Machine-learning estimates, not calculations

the Fm-3m VN(100)/Pm-3m ZrRh3(111) interface was studied in ML-estimated r2SCAN+rVV10, where its ideal work of separation (W_sep) equals 2.64 J/m².
Within ML-estimated r2SCAN+rVV10, the Pnnm FeAs2(001)/F-43m ScNiSb(110) interface is found to have an ideal work of separation (W_sep) of 2.17 J/m².